Machine-learning estimates, not calculations

When a fluorine–arsenic defect pair (F_i–As_C) in C (carbon) [Fd-3m, #227] is calculated with surrogate HSE06, the binding energy of the complex (> 0 is attractive) for (As_C-F_i)^× formed from As_C^• + F_i′ is 0.89 eV. We ran ML-HSE06 on a rhenium–aluminum defect pair (Re_Zn–Al_In) in InGaZnO4 (IGZO) [P2/m, #10] (alloy with ordered site occupancy) and found that its binding energy of the complex (> 0 is attractive) for EF at the CBM is 0.04 eV. We ran ML-predicted HSE06 on a strontium–aluminum defect pair (Sr_Ga–Al_Ga) in wurtzite gallium nitride and found that its binding energy of the complex (> 0 is attractive) for EF at the VBM is 0.14 eV. We ran ML-estimated HSE06 on C on N's site next to Ga on N's site in beta-Si3N4 [P63/m] (remark: shallow levels aren't counted) and found that its (+2/+1) defect level above the top of the valence band is 0.88 eV. We ran ML-HSE06 on Li on Hf's site next to Ti on Hf's site in HfO2 [Pca21] (remark: shallow levels aren't counted) and found that its (−1/−3) defect level above the top of the valence band is 1.7 eV. When Fe on Ga's site next to P on O's site in beta-Ga2O3 [C2/m] is calculated with ML-predicted HSE06, the binding energy of the complex (> 0 is attractive) for EF at the CBM is -0.26 eV. When migration of the silver interstitial in Si (silicon) [Fd-3m, #227] (diamond-cubic, q = 0) is calculated with surrogate r2SCAN, the migration barrier is 0.36 eV. When Ca on B's site next to a vacancy of B in h-BN [P63/mmc] is calculated with surrogate HSE06 (remark: shallow levels aren't counted), the (+1/0) defect level above the top of the valence band is 1.31 eV. When a germanium–barium defect pair (Ge_Zr–Ba_Hf) in ordered Hf0.5Zr0.5O2 [Pc, #7] (alloy with ordered site occupancy) is calculated with ML-HSE06, the binding energy of the complex (> 0 is attractive) for (Ba_Hf-Ge_Zr)^× formed from Ba_Hf^× + Ge_Zr^× is 1.23 eV. When a nitrogen–beryllium defect pair (N_i–Be_Si) in 4H-silicon carbide [P63mc, #186] is calculated with ML-predicted HSE06 (remark: shallow levels aren't counted), the (−1/−2) defect level above the top of the valence band is 2.58 eV. We ran ML-estimated HSE06 on migration of the tellurium interstitial in Y2O3 (yttrium oxide) [Ia-3, #206] (bixbyite, q = +4) and found that its migration barrier is 2.19 eV. When a copper–calcium defect pair (Cu_Al–Ca_Al) in alpha-alumina is calculated with estimated HSE06, the binding energy of the complex (> 0 is attractive) for (Ca_Al-Cu_Al)′′ formed from Ca_Al′ + Cu_Al′ is -0.08 eV. We ran estimated HSE06 on an oxygen–carbon defect pair (O_As–C_Ga) in CuAu-type In0.5Ga0.5As (alloy with ordered site occupancy) (remark: shallow levels aren't counted) and found that its (+1/0) defect level above the top of the valence band is 0.41 eV. We ran ML-estimated r2SCAN on migration of the palladium interstitial in SiO2 (silica) [P3221, #154] (α-quartz, q = +2) and found that its migration barrier is 0.4 eV. When migration of the iron interstitial in BeO (beryllium oxide) [P63mc, #186] (wurtzite, q = +2) is calculated with ML-predicted HSE06, the migration barrier is 1.46 eV. We ran surrogate HSE06 on Ca on Al's site next to Si on N's site in wurtzite AlN [P63mc] and found that its binding energy of the complex (> 0 is attractive) for neutral pair from neutral constituents is 2.03 eV. We ran estimated HSE06 on a chlorine–strontium defect pair (Cl_i–Sr_Ge) in diamond-cubic germanium [Fd-3m, #227] and found that its binding energy of the complex (> 0 is attractive) for (Sr_Ge-Cl_i)^× formed from Sr_Ge′ + Cl_i^• is 1.09 eV. We ran ML-predicted r2SCAN on iridium-vacancy-assisted migration of iridium-site gallium in Ir (iridium) [Fm-3m, #225] (fcc) and found that its migration barrier is 2.36 eV. We ran surrogate HSE06 on a manganese–hafnium defect pair (Mn_i–Hf_B) in cubic boron arsenide and found that its binding energy of the complex (> 0 is attractive) for EF at the CBM is 0.43 eV. When Fe on Ga's site next to Ta on Ga's site in zinc-blende GaSb [F-43m] is calculated with estimated HSE06, the binding energy of the complex (> 0 is attractive) for neutral pair from neutral constituents is 0.07 eV. We ran ML-estimated r2SCAN on migration of the antimony interstitial in ZnSe (zinc selenide) [F-43m, #216] (zinc-blende, q = +1) and found that its migration barrier is 0.72 eV. When a lithium–silicon defect pair (Li_i–Si_Al) in rhombohedral lanthanum aluminate [R-3c, #167] is calculated with estimated HSE06, the binding energy of the complex (> 0 is attractive) for neutral pair from neutral constituents is -0.02 eV. When Re migration by the vacancy mechanism in TiSi2 [Fddd] (C54, on Si's site, paired with a vacancy of Si) is calculated with ML-r2SCAN, the migration barrier is 1.77 eV. When a silicon–hafnium defect pair (Si_Cd–Hf_Cd) in sphalerite-type cadmium telluride is calculated with surrogate HSE06, the binding energy of the complex (> 0 is attractive) for (Hf_Cd-Si_Cd)^•• formed from Hf_Cd^•• + Si_Cd^× is 0.3 eV. When carbon-vacancy-assisted migration of carbon-site tin in TiC (titanium carbide) [Fm-3m, #225] (rock-salt) is calculated with ML-predicted r2SCAN, the migration barrier is 5.32 eV. We ran ML-estimated HSE06 on a carbon–vacancy defect pair (C_i–V_O) in wurtzite zinc oxide (remark: shallow levels aren't counted) and found that its (+2/+1) defect level above the top of the valence band is 1.66 eV. We ran surrogate HSE06 on a silicon–beryllium defect pair (Si_In–Be_In) in cubic indium oxide (remark: shallow levels aren't counted) and found that its (+2/+1) defect level above the top of the valence band is 0.89 eV. We ran ML-HSE06 on Hf on Ce's site next to Mn on Ce's site in ceria (CeO2) and found that its binding energy of the complex (> 0 is attractive) for (Hf_Ce-Mn_Ce)^• formed from Hf_Ce^× + Mn_Ce^• is 0.28 eV. We ran ML-predicted r2SCAN on silicon-vacancy-assisted migration of silicon-site magnesium in NiSi2 (nickel disilicide) [Fm-3m, #225] (fluorite-type) and found that its migration barrier is 1.95 eV. We ran ML-HSE06 on In on La's site next to W on La's site in hexagonal La2O3 [P-3m1] and found that its binding energy of the complex (> 0 is attractive) for (In_La-W_La)′ formed from In_La^× + W_La′ is 0.31 eV. We ran surrogate HSE06 on Mo on Sn's site next to interstitial H in rutile SnO2 [P42/mnm] (remark: shallow levels aren't counted) and found that its (+2/+1) defect level above the top of the valence band is 2.17 eV. We ran ML-r2SCAN on migration of the zirconium interstitial in ordered Si0.5Ge0.5 [F-43m, #216] (ordered zinc-blende, q = +2) and found that its migration barrier is 1.97 eV.